The following values are all machine-learning estimates of the named functional's results, rather than calculations or measurements. Some random noise has been added.

Q: What is the ML-r2SCAN solute segregation energy (energy with the dopant at its preferred interface site less that with it in the semiconductor) for IrO2 on Si(110) with Ge at a site normally held by Si at the interface (remark: an idealized interface)? A: -0.3 eV.
Evaluating the segregation energy (minimum dopant energy over interface sites minus its energy within the semiconductor) for an interface between Re (hcp) and Si(110) containing Pd at an interstitial site (remark: an idealized interface) with ML-r2SCAN gives -1.7 eV.
Result for an overlayer of Sc(0001) on B-ended aluminium diboride-type ZrB2(0001) with a sheet density of 4.9e14 N atoms per cm² at the buried interface (remark: this method has passed no lab check, and failed one on pairs that react), ML-r2SCAN+rVV10 level, work of separation after relaxation: 5.40 J/m2.
Q: What is the ML-HSE06 neutral-pair binding energy for a complex of an interstitial O atom and one Cu atom in an interstitial position at nearest-neighbour separation in wurtzite BeO? A: about 4.6 eV.
